# Properties predicted by machine learning for real and hypothetical materials

Ba1 Ho2 O2 Se2 (111) surface [#10] by ML-r2SCAN+rVV10 (remark: 4f levels left out) -> ionisation energy 4.81 eV
Ag1 Br12 Gd1 Ge2 K4 [#14] by ML-r2SCAN+rVV10 -> m_h 1.01 m_0
C9 Mo4 Pr6 W2 [#147] by ML-r²SCAN -> K_0 149 GPa
amorphous Al39Y32Zr15Si14 oxide by ML-r2SCAN+rVV10 (remark: a learned potential made the glass) -> Young's modulus of elasticity 119 GPa
S3 Sb1 Y1 [#33] by ML-r2SCANh -> formation energy per atom -1.35 eV/atom
crystalline Ba3NiN4 on amorphous HfSiO4 with 2 O/nm² between them by ML-r²SCAN (remark: a learned potential made the glass) -> ideal work of separation with unrelaxed surfaces 2.05 J m⁻²
Ga4 Ir1 Ti2 [#139], gallium hopping between interstitial positions, path: the easiest by ML-r2SCAN on a learned potential's paths -> barrier height for migration 0.42 eV
MgBeAl3BO8 [Pmn21], neutral O vacancy, O-rich by ML-r²SCAN -> ΔE_f 7.05 eV
Si3N4 (0001) [P6_3/m] with a PtIn2 (110) [Fm-3m] overlayer by ML-r2SCAN+rVV10 with HSE06 band edges (remark: this method failed a lab check) -> electron injection barrier 4.54 eV
Pr4Dy9Ho3Te18S6 [P-1] by ML-r2SCAN+rVV10 -> m_h 0.52 m_0
Ge1 Sn3 Y5 (11-20) surface [#193] by ML-r²SCAN -> OH adsorption energy (r2SCAN) -2.58 eV
Nb1 O4 Sb1 [#52], antimony diffusion via vacancies, ion charge: 3, path: the easiest by ML-HSE06 on a learned potential's paths -> barrier height for migration 1.63 eV
Ba5(PO4)3Cl [P1] by ML-HSE06 -> high-frequency dielectric constant 2.82
Bi4 S3 Se3 [#8] by ML-r2SCAN and r2SCAN+rVV10 -> high-frequency dielectric constant 13.9
NaAgCu2O4 [P2/m], Na and Cu on each other's sites, charge: 0 by ML-r2SCAN+U -> energy required to interchange two atoms on nearby lattice sites 1.26 eV
ML GeSe contacted by PdTe2 by ML-r2SCAN+rVV10 -> work of separation without relaxation 0.39 J m⁻²